ML-r²SCAN with HSE06 band edges predicts that Ba on β-Ga2O3(100) (remark: this method failed a lab check) has an n-SBH of 0.0 eV.

ML-r²SCAN+rVV10 gives KLu8Mg16Ag7S32 (space group R-3m) an isotopically pure average lattice thermal conductivity at 300 K (r2SCAN, BTE) of 1.5 W m⁻¹ K⁻¹.